Calculated results with some random noise added

monoclinic hafnium oxide [P21/c], Li-C pair (Li_i–C_O) by approximate DFT-HSE06 => binding energy (neutral defects, energy cost of separating the pair) 3.46 eV
alpha-Al2O3 [R-3c], Ga on Al's site next to Ti on Al's site by approximate DFT-HSE06 => (0/+1) CTL above the VBM 3.94 eV
4H-SiC [P63mc], B on Si's site next to interstitial O by approximate DFT-HSE06 (remark: B_Si–O_i(+1) can rearrange into a lower defect; B_Si–O_i can rearrange into a lower defect) => (0/+1) CTL above the VBM 1 eV
HfZrO4 (HZO) [Pc], W-Al pair (WHf–AlHf), ordered alloy structure by approximate DFT-HSE06 => donor ionization energy (0/+1) 2.02 eV